Estimates, from a fitted model

ML-estimated band-gap energy [eV]
Pnma Hg3AsCl3 is 2.70
BN₀.₉₉S₀.₀₁ is 5.95
SrCsSbS₄ is 2.63
Ir2SeI2O11 is 2.35
Te0.9Se0.1 is 0.47
P4/nmm Sm₀.₀₅Nd₀.₉₅ClO is 4.63
LaAgTiS4 is 1.13
La₂HfO₅ is 5.08
Mg₂InSbSe₅ is 1.71
Cs₁.₀₈K₂.₉₂OSb₂Cl₁₂ is 2.74
Fm3̄m LiBr₀.₉₂F₀.₀₈ is 7.41
LiGaCr₄O₈ is 2.92
Na₀.₀₄Cs₀.₉₆ is 3.32
RbEuGeS4 is 1.74
Cd₀.₈₃Cu₀.₁₇S is 1.81
Hg₃AsIO₄ is 2.63
Ce₀.₉₆La₀.₀₄Cd₃P₃ is 0.71
Br0.04O0.96Sn is 1.58
Ba₀.₈Sr₀.₂Li₂SnSe₄ is 2.15
KGa5S8 is 3.34
Rb₂Cu₀.₉Zn₀.₁Cl₂Br₂ is 1.83
HgSe₄SnSr is 2.06
Y₀.₁Bi₁.₉S₃ is 1.17
TlCaI₃ is 3.72
Gd₂Sn₇Se₃S₈ is 0.99
LaBiW₂O₉ is 3.38
HoTeI is 2.11
GeHg₄S₆ is 1.84
SmBiSbBrO₄ is 2.13
LaBiSe₂S is 0.43
Dy₃AlO₆ is 5.95
Sn2Au4O9F2 is 2.15